Approximate values from a learned model for known or invented materials (not simulated directly).

crystal  space group  system  functional  mode-heat-capacity-weighted average anharmonic linewidth as a percentage of frequency
H₁₁C₁₄IO₉  Cm  at a temperature of 300 K  ML-r²SCAN+rVV10  5.63
CdCaSrSb₂  Cmc2₁  at a temperature of 300 K  ML-r²SCAN+rVV10  2.17
Ca3Mn6GePb2O15  C2/c  at 300 K  ML-r²SCAN+U  4.49
PdKCl₄  P2₁/c  at a temperature of 300 K  ML-r²SCAN+U  6.11
NdTlS₂  R-3m  at a temperature of 300 K  ML-r²SCAN+rVV10  3.68
Co₂Fr₃F₉  P2  at a temperature of 300 K  ML-r²SCAN+U  5.82
ordered Mg₀.₅Cd₀.₅Cr₂O₄  F-43m  at a temperature of 300 K  ML-r²SCAN+U  0.54
CoZnTeO₆  P-31c  at a temperature of 300 K  ML-r²SCAN+U  1.72
K2Ca2Si2O7  P63/mmc  at 300 K  ML-DFT (r2SCAN)  3.04
Cd₂GdEu₂O₆Br  P31m  at a temperature of 300 K  ML-DFT (r2SCAN)  2.53
ordered Ba₀.₅Sr₀.₅YScS₄  Pnma  at a temperature of 300 K  ML-DFT (r2SCAN)  2.34
ScMg₂BiO₆  R3  at a temperature of 300 K  ML-DFT (r2SCAN)  1.37
BeZn3NiO5  P31c  at 300 K  ML-DFT (r2SCAN)  0.98
PdBr₂O₂F₁₀  P2₁/c  at a temperature of 300 K  ML-DFT (r2SCAN)  5.34
YInZnTe₂Se₂  P1  at a temperature of 300 K  ML-r²SCAN+rVV10  1.55
AgFr₂F₆  P3  at a temperature of 300 K  ML-r²SCAN+rVV10  6.38
Ca₃Sr₄Ba₂Sb₆  I422  at a temperature of 300 K  ML-r²SCAN+rVV10  1.85
BaC₂  Cmmm  at a temperature of 300 K  ML-DFT (r2SCAN)  5.66
Li2CoF4  Imma  at 300 K  ML-r²SCAN+U  3.97
PtZn₆O₈  Fm-3m  at a temperature of 300 K  ML-DFT (r2SCAN)  4.58
In₂Zn₃Te₆  R3  at a temperature of 300 K  ML-DFT (r2SCAN)  1.32
fergusonite NbNdO₄  -  at a temperature of 300 K  ML-DFT (r2SCAN)  3.05
V₂Al₄BaO₁₂  I4/m  at a temperature of 300 K  ML-DFT (r2SCAN)  1.56
IrAlMgS₄  Imma  at a temperature of 300 K  ML-r²SCAN+rVV10  0.66
AgYBaSe₃  P2₁/m  at a temperature of 300 K  ML-r²SCAN+rVV10  2.73
Li₂SiF₆  P4₂/mnm  at a temperature of 300 K  ML-DFT (r2SCAN)  3.79
InAgSiS₄  I-4  at a temperature of 300 K  ML-r²SCAN+rVV10  2.73
AlFrF₄  P-62m  at a temperature of 300 K  ML-DFT (r2SCAN)  3.64
SrCaAlF7  P2/c  at 300 K  ML-DFT (r2SCAN)  4.38
ordered Cs₂.₄K₁.₆SnSb₂  Amm2  at a temperature of 300 K  ML-r²SCAN+rVV10  5.36
RuTmBa₂O₆  P2₁/c  at a temperature of 300 K  ML-DFT (r2SCAN)  2.42
YbOF  R-3m  at 300 K  ML-r²SCAN+rVV10  1.93